Estimated by a model fitted to DFT

ZrGe(110) on top of KErTe2(10-14) by ML-predicted r2SCAN+rVV10 (remark: this method failed a lab check: work of separation) -> interface separation energy 0.85 J m⁻²
Pr2O2S(0001) on top of BaH2(001) by ML-predicted r2SCAN+rVV10 -> interface separation energy 0.88 J m⁻²